ML estimates for known or invented materials (not calculations):

When Zr40Nb9Al5W6 [P-6m2] is calculated with ML-r2SCAN, the magnetic moment per atom is 0.001 μB/atom.

When Sc₂₀In₄N₂O₃ [Cm, No. 8] is calculated with ML-r2SCAN, the magnetic moment per atom is 0.022 μB/atom.

We ran ML-r2SCAN on Y₂HfMo₂Pt₄ [P2₁/c, No. 14] and found that its magnetic moment per atom is 0.001 μB/atom.

When TiGa6Tc3AgPd3 [P4/nmm] is calculated with ML-r2SCAN, the magnetic moment per atom is 0.000 μB/atom.